# Machine-learning estimates for known or invented materials

Compound, Symmetry, Case, Functional, Remark, Defect formation energy E^f for a mid-gap Fermi level [eV]
monoclinic Na2ZrTe2Se, C2/m, "V_Zr center, in the growth regime where the defect forms most readily", ML-r2SCAN with HSE06 band edges, further charges may be stable, 1.84